# Properties predicted by machine learning for possibly hypothetical materials (not calculations)

- ordered Mg₀.₇₅Cd₀.₂₅O (space group Pmn2₁): ML-HSE06 E_f -2.30 eV per atom
- Ca₂SrO₃ (space group Cmc2₁): ML-r2SCAN E_f -3.01 eV per atom